The following values are all machine-learning estimates of the named functional's results, rather than calculations or measurements. Some random noise has been added.

The ML-predicted HSE06 number for the defect-defect binding energy of Ag occupying one Ge site directly beside the Pt_i defect in SiGe, ordered as zinc blende (the real alloy is random) (remark: all defects neutral) is 1.32 eV.
For the nearest-neighbour pair of an extra Ru atom between lattice sites and Br on the Ge sublattice in SiGe (F-43m), the pair stabilization energy (energy saved by combining two neutral defects into a neutral complex) at the ML-predicted HSE06 level of theory is about 1.9 eV.
In ML-predicted HSE06, the interstitial trapping energy (energy before capture minus energy after, neutral charge states throughout) associated with the defect in Si (Fd-3m) made by adding an interstitial Li atom to the Mg3V complex is 1.44 eV.
Modelling a complex of one vacancy and three Be on adjoining lattice sites in silicon after capturing a single S interstitial with ML-predicted HSE06, one finds that the neutral-interstitial binding energy is about 6.1 eV.
Modelling a complex of N at an interstitial site and an interstitial Ta atom at nearest-neighbour separation in Ge (Fd-3m) with ML-predicted HSE06, one finds that the complex binding energy (sum of the two neutral formation energies minus that of the neutral pair) is 2.7 eV.
Question: For the nearest-neighbour configuration of Mn at an interstitial site and Sr at a site normally held by Si in SiGe, ordered as zinc blende (the real alloy is random), what is the pair binding energy (neutral charge states, negative if unbound) in ML-predicted HSE06? Answer: 1.91 eV.
Method: ML-predicted HSE06; property: binding energy (separated minus paired, all defects neutral); structure: one Sc atom in place of a host Ge atom as a nearest neighbour of the Zr interstitial in SiGe; value: 2.0 eV.
The ML-predicted HSE06 value of the pair stabilization energy (energy saved by combining two neutral defects into a neutral complex) for Nb substituting for Ge in the first coordination shell of substitutional Be on the Ge site in germanium is 0.7 eV.
For the interstitial detachment energy (cost of moving the added interstitial far from the cluster, all species neutral) of an interstitial Zr atom attached to a monovacancy with three As substituted in its first shell in germanium, ML-predicted HSE06 yields 2.1 eV.
The table lists the ML-predicted HSE06 binding energy (neutral pair relative to its separate neutral parts, positive if bound) for the nearest-neighbour configuration of the B_i defect and Ru at a site normally held by Ge in SiGe as 1.8 eV.
Next is the vacancy-centred CGa2V cluster in germanium (remark: all defects neutral), where ML-predicted HSE06 puts the overall binding energy at 1.18 eV.
In the ML-predicted HSE06 description of a vacancy with three Si on neighbouring lattice sites in germanium with a single O interstitial attached (remark: all defects neutral), the stepwise interstitial binding energy is 3.13 eV.
